Learned estimates of DFT results for materials that may not exist:

Crystal & Symmetry & Functional & Intraband plasma frequency [eV] \\
\hline
NaCu$_6$O$_8$ & Fm-3m & ML-r2SCAN meta-GGA & 1.41 \\
Sm$_3$Sn$_2$Ge$_4$Ru$_6$ & C222$_1$ & ML-r2SCAN meta-GGA & 2.51 \\
B$_2$AlSn & P2$_1$/m & ML-r2SCAN meta-GGA & 6.40 \\
Sr$_2$CuAgAu$_6$ & C2/m & ML-r2SCAN meta-GGA & 4.22 \\
Bi$_2$CrS$_4$ & P-1 & ML-r2SCAN+rVV10 & 1.31 \\
Sr$_3$Ta$_5$O$_{15}$ & P4/mbm & ML-r2SCAN meta-GGA & 2.17 \\
Mg3NbO6 & R-3 & ML-r2SCAN meta-GGA & 1.04 \\
Mg$_6$ScHf$_5$N$_{12}$ & P2/m & ML-r2SCAN meta-GGA & 2.20 \\